Properties predicted by machine learning for known or invented materials.

Rb2As3 [Fmmm, orthorhombic] / ML-r2SCAN+rVV10 / vibrational free energy (200 K): -22.0 meV/atom
Y-terminated YB2(11−21) (aluminium diboride type)/Cu(111) interface / ML-r2SCAN+rVV10 (remark: this method failed a lab check) / contact angle: 71 degrees
Au2Sr4Y [P42/mnm, tetragonal] / ML-r²SCAN / formation energy with spin-orbit coupling: -0.49 eV/atom
RuScRb2O6 [P21/c, monoclinic] / ML-r²SCAN / Curie Weiss temperature: 79 K
Ni2TiAuCa [I4mm, tetragonal] / ML-r²SCAN / elastic constant (C66): 52.7 GPa
HgCs2Br2F2 [I4/mmm, tetragonal] / ML-r2SCAN+rVV10 shifted to the HSE06 gap / birefringence at 589 nm: 0.183
V4Ba5O15 [C2, monoclinic], calculated at 300 K / ML-r²SCAN / tunnelling percent of conductivity: 47.5
Sr6H9Cl3P2O5Sn [P-1, triclinic] / ML-r²SCAN / r2SCAN gap without the coupling: 3.43 eV